Rough figures, taken from calculations and perturbed at random

According to approximate HSE06, titanium replacing a hafnium atom paired with a hydrogen atom at an interstitial site in o-HfO2 (Pca21) (remark: some electrons of Ti_Hf–H_i(-6) may be the host's own; Ti_Hf–H_i(-6) may not be converged) has a (-3/-6) level measured from the valence band maximum of 5.79 eV.